hexagonal AlIn3Ga3Bi8Ru (space group P-6m2) / ML-r2SCAN / predicted band gap 0.0 eV
Si10Sn2Ge7As11 (space group C2/m) / ML-r2SCAN / predicted band gap 0.1 eV
Ca<sub>2</sub>InNa<sub>7</sub>Se<sub>8</sub>Zn<sub>2</sub> (space group Ibca, orthorhombic) / ML-r2SCAN / predicted band gap 2.0 eV
Br<sub>8</sub>H<sub>3</sub>Hf (space group R-3m, rhombohedral) / ML-r²SCAN+rVV10 / predicted band gap 1.3 eV